Estimates for ideal, clean interfaces

orthorhombic TiSi(110)/orthorhombic ZrGe₂(001) interface | ML-estimated r2SCAN+rVV10 | ideal work of separation 2.1 J m⁻²
orthorhombic Cu₂SnTe₃(010)/orthorhombic InVO₄(010) interface | ML-estimated r2SCAN+rVV10 (remark: this method failed a lab check: work of separation) | ideal work of separation 0.8 J m⁻²